A fitted model's guesses for real and hypothetical materials

ML-HSE06 run on Y3Zr4O12F in R3 finished: estimated least direct gap = 5.95 eV
ML-r²SCAN run on intermetallic Ca2ZnPd3 in P6_3/mmc finished: Young's modulus = 91 GPa
ML-r2SCAN+rVV10 run on CaF2(110) (Fm-3m) on LiRhO2(0001) (R-3m) finished: shortest distance across = 1.85 Å
ML-r2SCAN+rVV10 run on Tb6P5F in C2/m finished: rms Fermi velocity = 7.27 ×10⁵ m/s